These calculated values have been blurred a little, so none is exact.

The approximate HSE06+SOC number for the segregation energy relative to the bulk of In for Ge in plane 1 (site 3, with 1 Ti, 2 Ge and 1 Si as neighbours) at a contact of amorphous Ti0.33(Si,Ge)0.67 on Si0.5Ge0.5, sample 2 is about -1.00 eV.
In the case of the Sb-on-Ge defect in atomic layer 2 (site 3, next to 1 Ge and 3 Si atoms) of the Si<sub>0.5</sub>Ge<sub>0.5</sub>/amorphous Ti<sub>0.33</sub>(Si,Ge)0.67 junction, sample 1, the segregation energy relative to the bulk from approximate r2SCAN (VASP, relaxed) is -0.5 eV.
The table lists the approximate r2SCAN (VASP, relaxed) segregation energy relative to the bulk for substitutional P on Si site 1 (1 Co and 3 Si neighbors) in layer 1 of the a-Co<sub>0.50</sub>Si<sub>0.50</sub>/Si interface (sample 2) as -1.0 eV.
The approximate HSE06+SOC segregation energy relative to the bulk for P for Si in plane 2 (site 2, with 4 Si as neighbours) at a contact of amorphous Ni0.50Si0.50 on Si, sample 2 is -0.80 eV.
